| Formula | Space group | Theory | Remark | Result |
|---|---|---|---|---|
| lead sulfide (100) (Fm-3m) contacted by LaRh (010) (Cmcm) | - | ML-r2SCAN+rVV10 with HSE06 band edges | this method failed a lab check | electron Schottky barrier -0.17 eV |
| RbTlO | C2/m | ML-DFT-r2SCAN | without LO-TO splitting | maximum zone-center phonon frequency (no LO-TO splitting) 373 cm^-1 |
| Ga4Sb2O9 | C2/c, monoclinic | ML-r2SCAN+U | - | shear elastic modulus 43.5 GPa |
| SrPt3Bi3 | P63/m | ML-r2SCAN+rVV10 | - | shear elastic modulus 16.5 GPa |
| Na2EuMgSb2 | Pmc21 | ML-r2SCAN+rVV10 | - | average electron effective mass 0.38 m_e |
| 1L-BiOI/dicalcium nitride interface | - | ML-r2SCAN+rVV10 | - | unrelaxed work of separation W_sep 1.36 J/m2 |
| amorphous Ga0.14Ge0.34Te0.13Se0.39 | - | ML-r2SCAN+rVV10 | a learned potential made the glass | modulus of elasticity in tension 31.5 GPa |
| amorphous Al0.71C0.07N0.05H0.17 (mass density 2.310 g cm⁻³) | - | ML-r2SCAN+rVV10 | a learned potential made the glass | energy of formation 0.00 eV atom⁻¹ |